Predictions of a model fitted to DFT for known or invented materials (not simulated directly):

Au₂FeGa₆Sr₂W (space group I4mm, No. 107) / ML-r²SCAN / estimated Eg 0.0 eV
La₃O₈PbV (space group Cmcm, No. 63) / ML-r²SCAN / static dielectric constant κ 18
amorphous Te93La5Ni2 oxynitride with 19% N / an ML model of a learned potential / ρ 4.8 g/cm³
ZrTiB2 (space group Amm2), (001) surface / ML-RPBE / ΔE_ads(COOH) at the RPBE level -2.5 eV
GaAs(111)A covered by CrSb(101̄1), fit 3 / ML-r2SCAN+rVV10 (remark: this method failed a lab check) / work of separation per unit area 1.7 J m⁻²
AsNd₅Se₅ (space group C2/m, No. 12) / ML-r²SCAN / enthalpy of formation -2.1 eV/atom
SiGe (Ge content 37.5%)/Zn₀.₆₈₇₅Mg₀.₃₁₂₅S₀.₄₃₇₅Te₀.₅₆₂₅ heterojunction, coherently strained to (001)-oriented Cd₀.₃₇₅Mg₀.₆₂₅S / ML-HSE06 + spin-orbit coupling (remark: this method failed a lab check) / conduction-band edge of Zn₀.₆₈₇₅Mg₀.₃₁₂₅S₀.₄₃₇₅Te₀.₅₆₂₅ above that of Si₀.₆₂₅Ge₀.₃₇₅ 0.6 eV
SrIn2B2O7 (space group Cmcm) / ML-r²SCAN / static dielectric constant κ 11
Co₈GaGe (space group Amm2, No. 38) / ML-r²SCAN / enthalpy of formation 0.0 eV/atom
CdS₂Zn (space group I4̄2d, No. 122), S on the Cd site / ML-r2SCAN+rVV10 with HSE06 band edges (remark: further charges may be stable) / charge-state transition level (+1/0) referenced to the VBM 0.7 eV
Ni₃Ir deposited on SiO₂ / ML-r²SCAN (remark: a learned potential made the glass; this method failed a lab check) / effective work function 4.4 eV
amorphous As21Te11S68 / ML-r2SCAN+D3 (remark: a learned potential made the glass) / estimated Eg (without band tails) 1.8 eV